Estimates, from a fitted model

Specification: ML-estimated Poisson's ratio of Ge₂CSe, 0.26
Typical value at room temperature, ML-estimated Poisson's ratio of Cu₆Ge₅: 0.30